crystal	symmetry	method	second-order elastic constant C$_{13}$ [GPa]
Ca4SnO2	Pnma	ML-DFT (r2SCAN)	31
Cu$_4$Pt$_5$Ga	P4/mmm	ML-DFT (r2SCAN)	193